Surrogate-model predictions

ML-predicted r²SCAN+rVV10 gives P-3m1 ZrTe2(0001) on C2/c ZnSiO3(110) (remark: this method failed a lab check: work of separation) a work of interfacial separation of 0.3 J m-2.
ML-predicted r²SCAN+rVV10 predicts that CuPd(110) on Ta3N5(011) (pseudobrookite structure) (remark: this method failed its lab check) has a work of separation (WoS) of 1.76 J m-2.
ML-predicted r²SCAN+rVV10 predicts that hexagonal Zr(10-10) on a tetragonal Mo5Si3(100) substrate has a work of interfacial separation of 4.37 J m-2.
ML-predicted r²SCAN+rVV10 gives Pb(001) in contact with scheelite-type CaMoO4(112) (remark: this method failed a lab check: a work of adhesion's change between two substrates) a work of separation (WoS) of 0.37 J m-2.
ML-predicted r²SCAN+rVV10 gives R-3c LaAlO3(11-20) on Pnma GeSe(001) a work of interfacial separation of 0.65 J m-2.
ML-predicted r²SCAN+rVV10 gives Rh(111) on NiSi(210) (MnP structure) (remark: this method has passed no lab check, and failed one on pairs that react) a work of separation (WoS) of 4.21 J m-2.
ML-predicted r²SCAN+rVV10 gives body-centered tetragonal In(001) on a tetragonal InGaSb2(001) [zincblende (100)] substrate (remark: this method failed a lab check: work of separation) a work of interfacial separation of 0.79 J m-2.
ML-predicted r²SCAN+rVV10 gives hexagonal Cr2AlC(10-10) on a cubic Pd3Sn(110) substrate a work of interfacial separation of 2.6 J m-2.
ML-predicted r²SCAN+rVV10 predicts that P4/nmm PrOI(001) on R3m BaTiO3(11-20) has a work of interfacial separation of 0.27 J m-2.
ML-predicted r²SCAN+rVV10 predicts that monoclinic TiO(201) on a cubic ZnSe(110) substrate (remark: this method failed a lab check: work of separation) has a work of interfacial separation of 1.41 J m-2.
ML-predicted r²SCAN+rVV10 predicts that orthorhombic CaAg(010) on an orthorhombic RuSb2(110) substrate (remark: this method failed a lab check: work of separation) has a work of interfacial separation of 1.6 J m-2.
ML-predicted r²SCAN+rVV10 gives orthorhombic PtGe(011) on a trigonal SiTe2(10-10) substrate a work of interfacial separation of 0.79 J m-2.
ML-predicted r²SCAN+rVV10 gives Pt(111) in contact with rhombohedral perovskite-type LaAlO3(10−10) (remark: this method failed a lab check: a work of adhesion's change between two substrates) a work of separation (WoS) of 1.12 J m-2.
ML-predicted r²SCAN+rVV10 gives L10 NbIr(101) on a rhombohedral AlF3(11-20) substrate (remark: this method failed a lab check: work of separation) a work of interfacial separation of 0.88 J m-2.
ML-predicted r²SCAN+rVV10 predicts that I4/mcm CuAl2(211) on Pm-3m ThTe(110) has a work of interfacial separation of 1.81 J m-2.
ML-predicted r²SCAN+rVV10 predicts that fcc Ag(100) on a cubic AlAs(100) substrate (remark: this method failed a lab check: work of separation) has a work of interfacial separation of 1.34 J m-2.
ML-predicted r²SCAN+rVV10 gives C2/m Sr2Ru3O10(100) on I4/mmm WSi2(001) a work of interfacial separation of 2.49 J m-2.
ML-predicted r²SCAN+rVV10 predicts that cubic FeRh(100) on an orthorhombic Ba5Sb4(100) substrate (remark: this method failed a lab check: work of separation) has a work of interfacial separation of 1.89 J m-2.
ML-predicted r²SCAN+rVV10 gives cubic ZrRh3(111) on a trigonal SiO2(10-10) substrate (remark: this method failed a lab check: work of separation) a work of interfacial separation of 3.2 J m-2.
ML-predicted r²SCAN+rVV10 gives hexagonal LiPd(0001) on a tetragonal Nb3Si2(110) substrate a work of interfacial separation of 3.89 J m-2.
ML-predicted r²SCAN+rVV10 predicts that trigonal ZrS2(0001) on an anti-Ruddlesden-Popper Ca4P2O(001) substrate has a work of interfacial separation of 0.6 J m-2.
ML-predicted r²SCAN+rVV10 predicts that P63/mmc Ta4AlC3(0001) on Cmcm TiSi2(001) has a work of interfacial separation of 4.35 J m-2.
ML-predicted r²SCAN+rVV10 gives cubic MgAu(100) on a cubic Li3Sb(111) substrate (remark: this method failed a lab check: work of separation) a work of interfacial separation of 1.27 J m-2.
ML-predicted r²SCAN+rVV10 gives β-W(100) on a fcc Ag(111) substrate a work of interfacial separation of 3.26 J m-2.
ML-predicted r²SCAN+rVV10 gives P63/mmc Hf2S(10-10) on F-43m ZnSe(110) (remark: this method failed a lab check: work of separation) a work of interfacial separation of 1.03 J m-2.
ML-predicted r²SCAN+rVV10 gives tetragonal CoGa3(001) on a rutile RuO2(110) substrate a work of interfacial separation of 2.37 J m-2.
ML-predicted r²SCAN+rVV10 predicts that antifluorite Mg2Si(110) on an orthorhombic La3TaO7(001) substrate has a work of interfacial separation of 1.11 J m-2.
ML-predicted r²SCAN+rVV10 predicts that orthorhombic ScSi(001) on a CsCl-type NdHg(100) substrate has a work of interfacial separation of 2.19 J m-2.
ML-predicted r²SCAN+rVV10 gives Pmmn CuTe(001) on R-3m PtCoO2(11-20) a work of interfacial separation of 0.89 J m-2.
ML-predicted r²SCAN+rVV10 gives Fm-3m LaSe(100) on I4/mmm TiAl3(101) a work of interfacial separation of 1.38 J m-2.
ML-predicted r²SCAN+rVV10 predicts that cubic KZnF3(100) on a tetragonal PdS(001) substrate has a work of interfacial separation of 0.7 J m-2.
ML-predicted r²SCAN+rVV10 gives cubic Yb(110) on a trigonal Sm2O2Se(01-11) substrate (remark: this method failed a lab check: work of separation) a work of interfacial separation of 1.56 J m-2.